Machine-learning estimates (not calculations)

We ran ML-r²SCAN on Al2 Pt1 Sr1 in No. 63 and found that its states at Fermi level is 0.43 per eV per atom.
We ran ML-r²SCAN on Ni4Pt2Si7 in C2/m and found that its resistivity times mean free path along worst axis is 40 ×10⁻¹⁶ Ω m².